ML-DFT-r2SCAN predicts that a neutral vacant Sb site in tetragonal MgCdSn$_2$Sb$_4$ (space group No. 82) (μ_Sb at the Sb-rich limit) has a defect formation energy of 1.73 eV. ML-r2SCAN+rVV10 predicts that a neutral vacant O site in orthorhombic La$_4$Au$_2$O (space group No. 64) (μ_O at the O-rich limit) has a defect formation energy of 6.44 eV.